Formula, Method, Remark, Separation work [J m⁻²]
scheelite-type HfGeO4(112)–Cr(110) interface, ML-r2SCAN+rVV10, this method failed a lab check, 2.64
Al3Sc(111) on MgAl2O4(001) (spinel structure), ML-r2SCAN+rVV10, this method failed a lab check, 0.65
CrB-type YSi(111)–Co(0001) interface, ML-r2SCAN+rVV10, this method failed a lab check, 3.01
FeB-type TiB(101)–AgMg(110) interface, ML-r2SCAN+rVV10, this method failed a lab check, 2.43
anti-rutile-type Ti2N(101)–Zn(0001) interface, ML-r2SCAN+rVV10, this method failed a lab check, 2.59
Os(0001) on Sr2TiO4(001) (K2NiF4 structure), ML-r2SCAN+rVV10, this method failed a lab check, 1.00
anti-CdI2-type Ta2C(01−12)–Ir(111) interface, ML-r2SCAN+rVV10, this method failed a lab check, 4.75
C(110) (diamond type)–Ni(001) interface, ML-r2SCAN+rVV10, this method failed a lab check, 5.20